ML-RPBE predicts that the Mn₃Rh₄TeAgIn₃(0001) surface (space group #162) has a H adsorption energy (RPBE) of 0.09 eV. an ML model of the study of adsorption in HSE06 (starting from r2SCAN's structures) predicts that the (310) surface of NbMo15 (space group Cmcm) has a HSE06 ΔE_ads(F) of -1.61 eV.